| Crystal | Symmetry | Functional | Result |
|---|---|---|---|
| Ba4SnBr10 | I4/m, tetragonal | ML-r2SCAN meta-GGA | mh* 3.11 m_0 |
| InSe2 | P61, hexagonal | ML-r2SCAN+rVV10, without spin-orbit coupling, averaged at 300 K, over all directions | average hole effective mass 2.20 m_0 |
| ordered Ba1.2Ca0.8GeO4 | Cm, monoclinic | ML-r2SCAN, without spin-orbit coupling, averaged at 300 K, over all directions | average hole effective mass 11.0 m_0 |
| Co2AlSbO6 | R3 | ML-r2SCAN+U | mh* 7.6 m_0 |
| Tl3BiCl4Br2 | C2, monoclinic | ML-r2SCAN+rVV10 | mh* 1.04 m_0 |
| C2H6F3NOGe | P21/c, monoclinic | ML-r2SCAN+rVV10 | mh* 8.7 m_0 |
| Tl2CeF6 | Immm, orthorhombic | ML-r2SCAN meta-GGA | mh* 2.17 m_0 |
| GaTiO3 | P-31m, trigonal | ML-r2SCAN meta-GGA | mh* 0.92 m_0 |
| La2Sn2O7 | Fd-3m | ML-r2SCAN meta-GGA | mh* 2.09 m_0 |
| BaSrYNbO6 | P222, orthorhombic | ML-r2SCAN meta-GGA | mh* 3.5 m_0 |
| GdTeAt | Pmmn, orthorhombic | ML-r2SCAN+rVV10 | mh* 0.59 m_0 |
| SrSeO3 | Pnma | ML-r2SCAN meta-GGA | mh* 2.80 m_0 |
| Sr3UO2(TeO3)4 | C2/c, monoclinic | ML-r2SCAN meta-GGA | mh* 8.4 m_0 |
| Na2ZrSe2S | C2/m | ML-r2SCAN meta-GGA | mh* 0.81 m_0 |
| K2(SeH)Br | P21/m | ML-r2SCAN+rVV10 | mh* 2.73 m_0 |
| B7AsO12 | P31, trigonal | ML-r2SCAN, averaged at 300 K, over all directions | average hole effective mass 6.0 m_0 |
| PuZrAlSe3S3 | C2/m, monoclinic | ML-r2SCAN+rVV10 | mh* 1.43 m_0 |
| YScH2Cl4 | P-6m2, hexagonal | ML-r2SCAN+rVV10 | mh* 1.84 m_0 |
| SrYCuSe2S | Cmcm, orthorhombic | ML-r2SCAN meta-GGA | mh* 0.95 m_0 |
| K2Y2Lu2Ag4Se9 | P1 | ML-r2SCAN meta-GGA | mh* 0.53 m_0 |
| K4U3Tl2Br18 | P21, monoclinic | ML-r2SCAN+rVV10 | mh* 18.6 m_0 |
| BiGaO3 | P4mm, tetragonal | ML-r2SCAN meta-GGA | mh* 0.90 m_0 |
| RuAsP3 | P1, triclinic | ML-r2SCAN+rVV10 | mh* 0.81 m_0 |
| InAgBi3SbS8 | P-1 | ML-r2SCAN+rVV10 | mh* 1.06 m_0 |
| LaFePoI4 | P21, monoclinic | ML-r2SCAN+rVV10 | mh* 3.17 m_0 |
| GdY7O12 | I212121, orthorhombic | an ML model of a calculation of effective masses (r2SCAN on HSE06's structure, without spin-orbit coupling) | average hole effective mass 5.9 m_0 |
| CaV4Se6 | P21/m, monoclinic | ML-r2SCAN+U | mh* 2.66 m_0 |
| CdIn2O2Cl2 | C2/m, monoclinic | ML-r2SCAN+rVV10 | mh* 1.44 m_0 |
| Ba9Pu8Mn4Cd3O36 | C2/m, monoclinic | ML-r2SCAN meta-GGA | mh* 6.6 m_0 |
| ordered Rb0.5Na0.5InBr4 | I-4m2, tetragonal | ML-r2SCAN+rVV10 | mh* 3.9 m_0 |
| Ba7HgTe7 | P4/nmm, tetragonal | ML-HSE06 with spin-orbit coupling where it matters, averaged at 300 K, over all directions | HSE06 mean hole effective mass mh* 0.68 m_0 |
| C8H8Ag2N4O5S | P-1, triclinic | ML-r2SCAN+rVV10 | mh* 7.2 m_0 |